# Approximate values from a learned model for real and hypothetical materials (not simulated directly)

a-Al<sub>21</sub>Bi<sub>12.6</sub>Nb<sub>4.6</sub>O<sub>61.8</sub> by ML-r2SCAN+rVV10 (remark: a learned potential made the glass) → Young's modulus 88 GPa
a-Zr<sub>27.9</sub>Al<sub>3.8</sub>La<sub>2.8</sub>O<sub>65.6</sub> by ML-r2SCAN+rVV10 (remark: a learned potential made the glass) → Young's modulus 134 GPa
amorphous Te70Ge18Nb12 oxide by ML-r2SCAN+rVV10 (remark: a learned potential made the glass) → Young's modulus 52.0 GPa
a-Sc<sub>38.1</sub>Ca<sub>8.9</sub>O<sub>27</sub>N<sub>26</sub> by ML-r2SCAN+rVV10 (remark: a learned potential made the glass) → Young's modulus 127 GPa